Properties predicted by machine learning for known or invented materials (not calculations)

At the ML-HSE06, on the structure from r2SCANh level, Rb3LaTi4MoO10 (Pc) shows a HSE06 electronic dielectric constant of 5.88.
At the ML-r2SCANh level, MgZnSe2 (Pmn21) shows an electronic contribution to the dielectric constant of 5.01.
According to ML-DFT-r2SCAN, tetragonal Cs5Mn2Hg6Br21 (cesium manganese mercury bromide) (#84) has an electronic contribution to the dielectric constant of 3.88.
According to ML-DFT-r2SCAN, triclinic Sc7TaB24O48 (#1) has an ion-clamped dielectric constant (r²SCAN) of 2.84.